diiron boride (001) (I4/mcm)/YNi2 (100) (Fd-3m) interface / ML-r2SCAN+rVV10 (remark: this method failed a lab check) / work of interfacial separation: 4.22 J/m2
crystalline W3NbC4/a-ZrO2 interface / ML-r²SCAN (remark: a learned potential made the glass) / work of separation W_sep without relaxation: 1.71 J/m2
CuNi14Ge14TePdAu (C2/m, no. 12) / ML-HSE06 / predicted E_gap: 0.00 eV
amorphous Nb0.76Ti0.13Ta0.11Ox / ML-r2SCAN with HSE06's shift (remark: a learned potential made the glass; this method failed a lab check) / predicted Tauc-plot optical bandgap: 4.15 eV